Formula, Space group, Theory, Result
La3Fe2Co4Si3, P6/mmm, ML-DFT-r2SCAN, universal anisotropy 0.71
4H SiC (10-10)/hexagonal SrAs (10-10) interface, -, ML-r2SCAN+rVV10, shortest nearest-neighbour distance across the interface 2.28 Å